Machine-learning estimates, not calculations

{"compound": "4H SiC(0001)B/hexagonal K3Bi(0001) interface", "method": "ML-predicted r2SCAN+rVV10", "work of interfacial separation [J m-2]": 1.76}
{"compound": "tetragonal SrMoO4(001)/cubic GaP(100) interface", "method": "ML-predicted r2SCAN+rVV10", "work of interfacial separation [J m-2]": 0.83}